Estimates from a network trained on simulations for materials that may not exist:

compound & functional & remark & work of separation W$_{sep}$ without relaxation [J m⁻²] \\
\hline
crystalline Hf3WN4 on amorphous Al2O3 & ML-r²SCAN & a learned potential made the glass & 1.1 \\
crystalline AgMo on amorphous ZrO2 & ML-r²SCAN & a learned potential made the glass & 1.6 \\
largely disordered Cu$_3$Zr–HfO$_2$ interface, interfacial oxygen 4.5 nm⁻² & ML-r²SCAN & a learned potential made the glass & 3.8 \\
Ag$_3$Sn–ZrO$_2$ interface, interfacial oxygen 7 nm⁻² & ML-r²SCAN & a learned potential made the glass & 3.1 \\
crystalline PdN on amorphous Al2O3 & ML-r²SCAN & a learned potential made the glass & 1.2 \\
crystalline Zr3Al on amorphous Al2O3 & ML-r²SCAN & a learned potential made the glass & 3.4 \\
CaMo–HfO$_2$ interface & ML-r²SCAN & a learned potential made the glass & 2.8 \\
Cu$_3$W–ZrO$_2$ interface, interfacial oxygen 4.5 nm⁻² & ML-r²SCAN & a learned potential made the glass & 2.8 \\
W$_3$Cu–HfO$_2$ interface & ML-r²SCAN & a learned potential made the glass & 2.4 \\
ZrSr–ZrO$_2$ interface & ML-r²SCAN & a learned potential made the glass & 3.1 \\
crystalline HfNbC$_2$–HfO$_2$ interface & ML-r²SCAN & a learned potential made the glass & 1.9 \\
Rh$_3$Tc–Al$_2$O$_3$ interface & ML-r²SCAN & a learned potential made the glass & 1.5 \\
PbTi–HfSiO$_4$ interface & ML-r²SCAN & a learned potential made the glass & 0.5 \\
Be$_3$Ir–HfO$_2$ interface, interfacial oxygen 7 nm⁻² & ML-r²SCAN & a learned potential made the glass & 4.0 \\
largely disordered Al$_3$Os–ZrO$_2$ interface & ML-r²SCAN & a learned potential made the glass & 2.8 \\
crystalline Zr3Hf on amorphous Al2O3 with 7 O/nm² between them & ML-r²SCAN & a learned potential made the glass & 2.4 \\
CaAl on amorphous ZrO2 & ML-r²SCAN & a learned potential made the glass & 2.8 \\
Au$_3$Bi–ZrO$_2$ interface & ML-r²SCAN & a learned potential made the glass & 0.4 \\
crystalline CdW–HfSiO$_4$ interface & ML-r²SCAN & a learned potential made the glass & 1.1 \\
Pt3Rh on amorphous HfSiO4 with 2 O/nm² between them & ML-r²SCAN & a learned potential made the glass & 1.0 \\
Mg$_3$Ga–ZrO$_2$ interface & ML-r²SCAN & a learned potential made the glass & 2.0 \\
Au$_3$Pd–Al$_2$O$_3$ interface & ML-r²SCAN & a learned potential made the glass & 0.6 \\
crystalline Pd$_3$Cu–HfSiO$_4$ interface & ML-r²SCAN & a learned potential made the glass & 0.7 \\
Ti$_3$Ca–HfO$_2$ interface & ML-r²SCAN & a learned potential made the glass & 3.2 \\
crystalline RuN–ZrO$_2$ interface, interfacial oxygen 7 nm⁻² & ML-r²SCAN & a learned potential made the glass & 2.9 \\
LuV–Al$_2$O$_3$ interface & ML-r²SCAN & a learned potential made the glass & 3.6 \\
Ca$_3$Cr–HfSiO$_4$ interface & ML-r²SCAN & a learned potential made the glass & 2.8 \\
crystalline Ni3Ti on amorphous Al2O3 with 7 O/nm² between them & ML-r²SCAN & a learned potential made the glass & 3.1 \\
Ba$_3$Al–HfSiO$_4$ interface, interfacial oxygen 4.5 nm⁻² & ML-r²SCAN & a learned potential made the glass & 2.4 \\
W$_3$Co–ZrO$_2$ interface & ML-r²SCAN & a learned potential made the glass & 3.2 \\
Mo$_3$Si–HfO$_2$ interface, interfacial oxygen 2 nm⁻² & ML-r²SCAN & a learned potential made the glass & 2.8 \\
Lu$_3$Ca–SiO$_2$ interface & ML-r²SCAN & a learned potential made the glass & 3.4 \\